Rough figures, taken from calculations and perturbed at random

Calculations on a defect pair of hafnium substituting for aluminum and hydrogen in an interstitial position (Hf_Al–H_i) in wurtzite AlN [P63mc] with approximate HSE06 hybrid DFT yield an association energy (positive if bound) for (Hf_Al-H_i)^•• from Hf_Al^• + H_i^• of -0.38 eV.